ML-r2SCAN+rVV10 gives rhombohedral RhSiTe3 in R-3, no. 148 an electron effective mass m* of 0.4 mₑ.
ML-r2SCAN+rVV10 gives monoclinic Ge2H6N6O2 in Cc, no. 9 an electron effective mass m* of 0.7 mₑ.